Approximate values from a learned model for materials that may not exist

We ran ML-r2SCAN, quasi-harmonic to first order on cubic PbInO3 (space group Pm-3m) and found that its mean linear thermal expansion at 300 K by r2SCAN is 11 10⁻⁶/K.
We ran ML-DFT (r2SCAN) on hexagonal HfThReC3 (space group P63mc) and found that its shear modulus is 134 GPa.
We ran ML-r2SCAN+rVV10 on the SiB3(100)/MnBi(10-10) interface (remark: this method failed a lab check) and found that its work of separation is 2.1 J/m².
When the SnS2(0001)/PtAs2(110) interface is calculated with ML-r2SCAN+rVV10 (remark: this method failed a lab check), the work of separation is 0.4 J/m².
We ran ML-DFT (r2SCAN) on rhombohedral Sc4VC4 (space group R3) and found that its predicted band gap is 0.0 eV.
We ran ML-r2SCAN and r2SCAN+rVV10 on trigonal SnB6Se8 (space group P-3m1) and found that its electronic permittivity is 7.8.
We ran ML-PBEsol + spin-orbit coupling on hexagonal Li2HfP3Ir3 (space group P63/mmc) and found that its phonon-limited resistivity at 300 K is 62 μΩ cm.
We ran ML-r2SCAN+rVV10 on Cu3Sn4I (space group P-3m1) and found that its predicted band gap is 0.0 eV.
When Cr_Nb in monoclinic Ca2LaNbO6 (space group Pc) is calculated with ML-r2SCAN with HSE06 band edges (remark: further charges may be stable), the transition level above valence band (0/-1) is 2.0 eV.
When P_S in tetragonal SrAl2Si3S10 (space group P4/mcc) is calculated with ML-hybrid DFT (HSE06) (remark: further charges may be stable), the transition level above valence band (0/-1) is 1.8 eV.
We ran ML-DFT (r2SCAN) on a (111) slab of cubic Fe3Ga7 (space group Im-3m) and found that its work function is 4.3 eV.
When orthorhombic CoMoSeO6 (space group P21212) is calculated with ML-r2SCAN+U, the bulk modulus is 59 GPa.
When Tc on Mo's site in Sc2Mo4O15 (space group P21/c) is calculated with ML-r2SCAN with HSE06 band edges (remark: further charges may be stable), the transition level above valence band (+1/0) is 2.8 eV.
When hexagonal MgCu2O3 (space group P6/mmm) is calculated with ML-DFT (r2SCAN), the phonon-limited resistivity at 300 K is 27 μΩ cm.
When monoclinic Tb5GeSe5 (space group C2/m) is calculated with ML-DFT (r2SCAN), the bulk modulus is 65 GPa.
When In0.4375Al0.1875Ga0.375As0.25P0.75/In0.25Ga0.75P on In0.375Al0.625As(001) is calculated with ML-HSE06 + spin-orbit coupling (remark: this method failed a lab check), the hole barrier from the first layer into the second is -0.1 eV.
When amorphous Ge43Se28Te29 is calculated with ML-r2SCAN+rVV10 (remark: a learned potential made the glass), the Young's modulus is 25 GPa.
We ran ML-DFT (r2SCAN) on the dilute limit of Ca doping in cubic scandium (space group Im-3m) and found that its heat of solution from its element is 1.0 eV.
When the LaZn5(10-10)/CrB(010) interface is calculated with ML-r2SCAN+rVV10 (remark: this method failed a lab check), the work of separation is 3.8 J/m².
We ran ML-r2SCAN+rVV10 on monoclinic Tl3La2AcS6 (space group C2/m) and found that its hole mass is 0.5 m_e.
We ran ML-r2SCAN+rVV10 on a learned potential's paths on aluminum vacancy hopping in orthorhombic Al4SiO8 (space group P21212) (ion charge: 2, path: the easiest) and found that its migration barrier is 1.5 eV.
When amorphous Hf0.79Ti0.11Y0.1Ox is calculated with ML-r2SCAN with HSE06's shift (remark: a learned potential made the glass; this method failed a lab check), the predicted Tauc gap is 4.4 eV.
We ran ML-hybrid DFT (HSE06) on triclinic GdU4P16PbO56 (space group P-1) and found that its predicted band gap is 2.7 eV.
We ran ML-DFT (r2SCAN) on CsNd7Sc7BrCl21 (space group C2/m) and found that its electronic permittivity by r2SCAN is 6.5.
When Pb(111) on top of Ta-terminated CuAl2-type Ta2B(001) is calculated with ML-r2SCAN+rVV10 (remark: this method failed a lab check), the work of separation is 2.6 J/m².
When La0.5Bi0.5InO3/PbHfO3 on SrSnO3(001) is calculated with an ML model of a dielectric-dependent hybrid + spin-orbit coupling (remark: this method failed a lab check), the hole barrier from the first layer into the second is -0.1 eV.
When monoclinic HfSe2S (space group P21/m) is calculated with ML-GW (G0W0 from HSE06), the predicted band gap is 1.4 eV.
We ran ML-r2SCAN+rVV10 with HSE06 band edges on Al(110) on top of YN(100) (remark: this method failed a lab check) and found that its electron barrier is -0.3 eV.
We ran ML-DFT (r2SCAN) on Rb2MgHgF6 (space group P-4n2) and found that its hole mass is 2.9 m_e.
When amorphous Ge19As9S72 is calculated with ML-hybrid DFT (HSE06) (remark: a learned potential made the glass), the predicted gap without tail states is 3.1 eV.
We ran ML-DFT (r2SCAN) on V_O^{×} in monoclinic Cs6K3Pa4Sb2O21 (space group P21/m) (O-rich conditions) and found that its formation energy is -0.2 eV.
We ran ML-r2SCAN+rVV10 with HSE06 band edges on CuZn(110) on top of rutile-type MgF2(101) and found that its electron barrier is 3.3 eV.